Rough figures, taken from calculations and perturbed at random

A N atom occupying an O lattice site in theta-aluminium oxide was studied in approximate HSE06, where its transition level above valence band (0/-1) equals 2.83 eV.